# Output of a DFT surrogate

According to ML-HSE06+SOC, monoclinic Ba5HgAs5 (P21) has an electron effective mass m* of 1.6 mₑ.
At the ML-DFT (r2SCAN) level, orthorhombic Na3VOS3 (Cmc21) shows an electron effective mass m* of 6 mₑ.
According to ML-r²SCAN+rVV10, CsRb12Tl7Br20 (P1) has an electron effective mass m* of 1.1 mₑ.
According to ML-r²SCAN+U, cubic Ra2UMoO6 (Fm-3m) has an electron effective mass m* of 3 mₑ.
At the ML-DFT (r2SCAN) level, hexagonal Sr7H12At2 (P-6) shows an electron effective mass m* of 2.4 mₑ.
According to ML-DFT (r2SCAN), Ac2CoO2S2 (P-4m2) has an electron effective mass m* of 4 mₑ.
At the ML-DFT (r2SCAN) level, K2ZrTe3O12 (R-3m) shows an electron effective mass m* of 0.5 mₑ.
According to ML-r²SCAN+rVV10, triclinic NaTe2H7Se2O16 (P1) has an electron effective mass m* of 0.7 mₑ.
At the ML-r²SCAN+U level, SrLaTi2O6 (P2) shows an electron effective mass m* of 1.1 mₑ.
According to ML-r²SCAN+rVV10, monoclinic Cs2Hg3Cl8 (C2/m) has an electron effective mass m* of 0.6 mₑ.
According to ML-r²SCAN+rVV10, cubic Cs2KAmBr6 (Fm-3m) has an electron effective mass m* of 8 mₑ.
At the ML-r²SCAN+U+rVV10 level, tetragonal Rb2MoOF5 (I4mm) shows an electron effective mass m* of 14 mₑ.
At the ML-DFT (r2SCAN) level, tetragonal Zn5Si2Ag2HgRu2S12 (I-4) shows an electron effective mass m* of 1.1 mₑ.
At the ML-r²SCAN+rVV10 level, rhombohedral KDyS2 (R-3m) shows an electron effective mass m* of 0.5 mₑ.
At the ML-DFT (r2SCAN) level, triclinic Ra4Re2AgGeSb3O18 (P1) shows an electron effective mass m* of 5 mₑ.
At the ML-DFT (r2SCAN) level, tetragonal BaCa2F6 (I4/mmm) shows an electron effective mass m* of 0.6 mₑ.